At the ML-DFT (r2SCAN) level, Ni4Pt5Rh4W3 in Pm-3m shows a plasma frequency of 3.2 eV.
At the ML-r2SCAN+rVV10 with HSE06 band edges level, the rhombohedral RbYS2(0001)/rhombohedral NaTlO2(10-14) heterojunction shows a valence offset (film less substrate) of 1.6 eV.
According to ML-HSE06 with spin–orbit coupling, Mg0.1875Zn0.8125O/Mg0.25Zn0.75O on GaN(10−10) (remark: this method failed a lab check) has an electron barrier from the first layer into the second of 0.1 eV.
At the ML-r2SCAN+U+rVV10 level, CClO in P3m1 shows a shear modulus of 7 GPa.
At the ML-DFT (r2SCAN) level, La5Se12Y3 in I2_12_12_1 (remark: without LO-TO splitting) shows a highest zone-center phonon of 210 cm⁻¹.
At the ML-DFT (r2SCAN) level, a neutral In vacancy in Ba3CuIn2 in C2/c (In-rich) shows a formation energy of 1.2 eV.
At the ML-DFT (r2SCAN) level, a dilute solid solution of tantalum in Ru in P6_3/mmc shows a heat of solution from its element of -0.7 eV.
According to ML-DFT (r2SCAN), the interface between CaSi and AlGaN2(0001) has an interface energy of 1.0 J/m².
According to ML-DFT (r2SCAN), the (0 2 1) surface of IrRu2V in Cmcm has a work function of 4.6 eV.
At the ML-r2SCAN+rVV10 with HSE06 band edges level, hydrogen at an interstitial site in Be2Cl6Te7 in Pnnm (in the growth that favours it most) (remark: further charges may be stable) shows a formation energy with Fermi level in mid gap of 1.3 eV.
At the ML-DFT (r2SCAN) level, amorphous Al73Hf22Nb5 oxide (remark: a learned potential made the glass) shows a static dielectric constant of 12.
At the ML-r2SCAN+rVV10 level, 1L WSi2N4 supported on Pt(100) shows a unrelaxed work of separation of 0.6 J/m².
At the ML-r2SCAN+rVV10 with HSE06 band edges level, SrMoO4(112) (scheelite type) with a Cu(001) overlayer shows an electron barrier of 0.9 eV.
At the ML-r2SCAN+rVV10 level, PuAs2P2O6F8 in C2/m shows an electron effective mass of 32 electron masses.
At the ML-RPBE level, the (1 0 0) surface of B2Cu5Rh5 in F-43m shows an adsorption energy of OH by RPBE of -0.1 eV.
At the ML-r2SCAN+rVV10 with HSE06 band edges level, I vacancy in AuI in I41/amd (remark: further charges may be stable) shows a transition level above valence band (0/-1) of 0.8 eV.
According to ML-DFT (r2SCAN), Ag6Sb4Se12Zn3 in R3 has an electronic permittivity by r2SCAN of 9.
At the ML-hybrid DFT (HSE06) level, Cs5CrCl8 in Cmmm shows a predicted band gap of 4.2 eV.
According to ML-hybrid DFT (HSE06), O vacancy in PrGaO3 in Pnma (remark: further charges may be stable; 4f levels left out) has a transition level above valence band (+1/0) of 3.4 eV.
At the ML-r2SCAN with HSE06 band edges level, a chlorine-for-oxygen substitution in La2NiO6Sn in P2_1/c (in the growth that favours it most) (remark: further charges may be stable) shows a formation energy with Fermi level in mid gap of 2.4 eV.
At the ML-DFT (r2SCAN) level, Al10CaMn2 in Cmcm shows a plasma frequency of 2.4 eV.
At the ML-DFT (r2SCAN) level, amorphous Zr18.9Al13.9Hf2.9O64.3 (remark: a learned potential made the glass) shows a static dielectric constant of 18.
At the ML-DFT (r2SCAN) level, an amorphous SiO2/HfO2 stack with an oxide layer whose cations are 75% ytterbium and 25% rubidium (remark: a learned potential made the glass; this method failed a lab check; the HfO2 is largely crystalline) shows a threshold shift of -0.76 V.
According to ML-r2SCAN+rVV10 with HSE06 band edges, P42/mnm RuIn3(101) on R-3m LiRhO2(10-14) has a valence offset (film less substrate) of 1.2 eV.